rock-salt magnesium oxide (100)/cubic CsHgF3(110) junction by ML-r2SCAN+rVV10 with HSE06 band edges -> valence offset (film less substrate) 0.96 eV
α-AlAsO4(10-12)/trigonal silica(10-11) junction, fit 4 by ML-r2SCAN+rVV10 with HSE06 band edges -> valence offset (film less substrate) -0.27 eV
rock-salt holmium nitride (100)/monoclinic indium tantalate (010) junction by ML-r2SCAN+rVV10 with HSE06 band edges (remark: 4f levels left out) -> valence offset (film less substrate) 3.21 eV
perovskite yttrium scandate (001)/hexagonal tungsten diselenide (0001) junction by ML-r2SCAN+rVV10 with HSE06 band edges -> valence offset (film less substrate) -1.34 eV